A fitted model's guesses for possibly hypothetical materials (not simulated directly):

Within ML-r²SCAN+rVV10 with HSE06 band edges, P-6m2 TaN(10-10) on I-42d MgSiAs2(100) (remark: this method failed a lab check) is found to have an electron barrier of 1.17 eV.

cubic C (110) contacted by Nb4O5 (100) was studied in ML-r²SCAN+rVV10 with HSE06 band edges (remark: this method failed a lab check), where its electron barrier equals 4.19 eV.

Within ML-r²SCAN+rVV10 with HSE06 band edges, Im-3m Nb(111) on Ia-3 Mg3P2(110), fit 2 (remark: this method failed a lab check) is found to have an electron barrier of 0.27 eV.

Within ML-r²SCAN+rVV10 with HSE06 band edges, SrO (100) contacted by Nb3Sn (100) (remark: this method failed a lab check) is found to have an electron barrier of 0.95 eV.